# Values estimated by a neural network for known or invented materials

ML-r²SCAN with HSE06's shift run on amorphous Sb21P12Se67 (remark: a learned potential made the glass; this method failed a lab check) finished: predicted E_Tauc = 1.4 eV